{"formula": "Y2Ga2SnPt", "sg": "Fmmm", "xc": "ML-r²SCAN", "highest plasma frequency [eV]": 3.79}
{"formula": "Ni4PdIn", "sg": "F-43m", "xc": "ML-r²SCAN", "magnon bandwidth [meV]": 605}
{"formula": "Y2NaInS5", "sg": "#36", "xc": "ML-r2SCAN+rVV10 and r2SCAN", "largest clamped film e31f [C/m²]": 0.43}
{"formula": "NiSbPO6", "sg": "#163", "xc": "ML-r2SCAN+U", "highest phonon frequency [cm-1]": 890}
{"formula": "Ba12Ta2MoIr3Au6", "sg": "#10", "xc": "ML-r²SCAN", "elastic constant (C11) [GPa]": 53}
{"formula": "Ca4LuO(BO3)3", "sg": "Pm", "xc": "ML-r2SCAN and HSE06", "largest longitudinal g [mV m/N]": 63}
{"formula": "Al4Ga6Ni3Sb15Ru2", "sg": "#160", "xc": "ML-r2SCAN+rVV10", "cohesive energy [eV/atom]": 3.66}
{"formula": "Ga3O4", "sg": "#15", "xc": "ML-r²SCAN", "cohesive energy [eV/atom]": 4.76}
{"formula": "Ca3Pd3Pb8", "sg": "C2/m", "xc": "ML-r²SCAN", "states at Fermi level [per eV per atom]": 0.406}
{"formula": "CdSb2O4", "sg": "#12", "xc": "ML-r2SCAN+rVV10", "distance to the next conduction band [eV]": 0.49}
{"formula": "TiMn4Ga", "sg": "#12", "xc": "ML-r²SCAN", "states at Fermi level [per eV per atom]": 0.579}
{"formula": "MgGa2S4", "sg": "#82", "xc": "ML-r2SCAN+rVV10", "zero point energy [meV/atom]": 44.3}
{"formula": "a-Fe0.82Nb0.09B0.09", "xc": "ML-r²SCAN", "remark": "a learned potential made the glass", "mean bond length [Å]": 2.578}
{"formula": "F3InSn3", "sg": "#148", "xc": "ML-r²SCAN", "volume [Å³ per atom]": 23.4}
{"formula": "Fe2HfP4", "sg": "#12", "xc": "ML-r²SCAN", "elastic constant (C44) [GPa]": 116.8}
{"formula": "Bi2NbAl", "sg": "#99", "xc": "ML-r²SCAN", "interband ε2 (5 eV)": 11.4}
{"formula": "LaGa3In2", "sg": "#65", "xc": "ML-r²SCAN", "reflectance (450 nm) [%]": 72.8}
{"formula": "Y3CuSiS7", "sg": "P63", "xc": "ML-r2SCAN+rVV10", "Young's modulus [GPa]": 101}
{"formula": "Sc4CO3", "sg": "I4/mmm", "xc": "ML-r²SCAN", "interband ε2 (1.25 eV)": 2.43}
{"formula": "amorphous Zr51Si23Al23Ge3 oxynitride with 36% N", "xc": "ML-r2SCAN+rVV10", "remark": "a learned potential made the glass", "mean bond length [Å]": 2.006}
{"formula": "Cs3BiP2S8", "sg": "#19", "xc": "ML-r2SCAN shifted to the HSE06 gap+SOC", "efficiency of an ideal solar cell 0.5 μm thick by direct absorption [%]": 8.1}
{"formula": "YTi4Ta3Ru8", "sg": "#166", "xc": "ML-r²SCAN", "unscreened plasma energy of free electrons [eV]": 3.50}
{"formula": "Zr3Sc2In9Ga2Bi6", "sg": "#166", "xc": "ML-r2SCAN+rVV10", "lowest plasma frequency [eV]": 2.23}
{"formula": "La2Ga3Si2", "sg": "C2/m", "xc": "ML-r²SCAN", "interband ε2 (1.25 eV)": 37.9}